triclinic Sr3SiO5 (tristrontium silicate) (P1); ML-r2SCAN; electron effective mass m* 0.48 m_0